Machine-learning estimates, not calculations

cubic diamond (C), substitutional O impurity paired with the vanadium interstitial
functional: ML-estimated HSE
binding energy of the complex for neutral pair from neutral constituents (energy released on pairing): 5.27 eV

MgO (Fm-3m), first-neighbour pair formed by substitutional B on the Mg site and one Be atom in place of a host Mg atom
functional: surrogate HSE06
binding energy (positive if they attract) (Fermi level at the conduction band's bottom): 1.96 eV

GaP (F-43m), Ba migration by the interstitial mechanism, zinc-blende, charge +2
functional: ML-predicted r2SCAN
migration barrier: 1.24 eV

wurtzite GaN, complex of a single W atom replacing Ga and the Fe_i defect at nearest-neighbour separation
functional: ML-predicted HSE06
binding energy (positive if they attract) (between neutral defects): 0.83 eV

Si (Fd-3m), N(i) [0], diamond-cubic
functional: ML-r2SCAN
hopping barrier for long-range diffusion: 0.99 eV

zinc-blende SiGe, vacancy of Si next to interstitial Li, an ordered alloy
functional: estimated HSE06
complex binding energy, v_Si(-3) + Li_i(+1) → v_Si–Li_i(-2): 1.64 eV

θ-Al2O3, first-neighbour pair formed by N at a site normally held by O and substitutional W on the Al site
functional: ML-estimated HSE06
pair binding energy (N_O(0) + W_Al(+2) → N_O–W_Al(+2)): 2.28 eV

orthorhombic Si2N2O, single Be atom replacing Si immediately neighbouring Cl occupying one N site
functional: ML-estimated HSE06
remark: shallow levels aren't counted
ε(+1/0) above the valence band maximum: 0.91 eV

fluorite CaF2, S on F moving with a neighbouring V_F in the 0 charge state
functional: estimated HSE06
kinetic barrier to long-range diffusion: 1.54 eV

tetragonal SrTiO3 (I4/mcm), first-neighbour pair formed by F at an interstitial site and the Co_i defect
functional: surrogate HSE06
remark: shallow levels aren't counted
transition level above valence band (+1/0): 2.16 eV

monoclinic ZrO2 (P21/c), nearest-neighbour pair of the W_Zr substitutional defect and one Cl atom in place of a host O atom
functional: surrogate HSE06
binding energy of the pair in charge state +5: -0.9 eV

rutile SnO2, interstitial Cl atom immediately neighbouring Zn on the Sn sublattice
functional: ML-predicted HSE06
remark: shallow levels aren't counted
0/-1 level below the conduction band minimum: 1.45 eV

4H-SiC, Cl-on-C substitution and the Sn-on-Si substitution on neighbouring sites
functional: surrogate HSE06
remark: shallow levels aren't counted
ε(+3/+2) above the valence band maximum: 1.63 eV

zinc-blende CdTe (F-43m), complex of carbon substituting for tellurium and tin on the cadmium site
functional: surrogate HSE06
binding energy evaluated at the valence band's top: 0.7 eV

HfO2 (Pca21), C replacing an O atom next to a Li_Hf substitution
functional: estimated HSE06
binding energy (Fermi level at mid-gap): 3.99 eV

bulk 2H-MoS2, O substituting for S adjacent to Cl occupying one S site
functional: ML-HSE06
neutral binding energy: 0.17 eV